amorphous (Ga2O3)0.735(CaO)0.23(Ta2O5)0.035 | ML-r2SCAN meta-GGA (remark: a learned potential made the glass) | predicted gap with tail states 3.33 eV
La3Cu4Au2 [C2/m] | ML-r2SCAN meta-GGA | predicted band gap 0.00 eV